Predictions of a model fitted to DFT:

[ML-r2SCAN+U and HSE06] PbMn3(P2O7)2 (P-1): wavenumber of the highest-lying longitudinal polar phonon = 1238 1/cm